Estimated by a model fitted to DFT

crystal	method	remark	work of separation W_sep [J m⁻²]
Zr5Te4 (110) deposited on K2MgH4 (001)	surrogate r²SCAN+rVV10	this method failed a lab check: work of separation	0.6
GaAs (110) deposited on Mg2GeO4 (110)	surrogate r²SCAN+rVV10	-	1.8
Mg (10-10) deposited on tetragonal HfO2 (101)	surrogate r²SCAN+rVV10	this method failed a lab check: work of separation	1
Al-terminated aluminium diboride-structured AlB2 (0001) with an Ir (001) overlayer	surrogate r²SCAN+rVV10	this method has passed no lab check, and failed one on pairs that react	6.2
Sc(0001) on Na2O(111) (antifluorite structure)	surrogate r²SCAN+rVV10	this method failed a lab check: a work of adhesion's change between two substrates	0.6
RbH (110) deposited on ZnRh2O4 (110)	surrogate r²SCAN+rVV10	-	2
ZrTe (10-11) deposited on AlGaN2 (100) [wurtzite (11-20)]	surrogate r²SCAN+rVV10	this method failed a lab check: work of separation	1.9
fcc Co (111) deposited on monoclinic MoO2 (010)	surrogate r²SCAN+rVV10	-	2
YPt2 (110) deposited on Ru2Si (001)	surrogate r²SCAN+rVV10	-	3.9
Au (111) deposited on hexagonal NbN (10-11)	surrogate r²SCAN+rVV10	-	3.4
Cmcm ZrTe5(021) on Fm-3m Cu(100)	surrogate r²SCAN+rVV10	-	1.4
Sr3V2O8 (0001) deposited on GaSe (0001) (P63/mmc)	surrogate r²SCAN+rVV10	-	0.3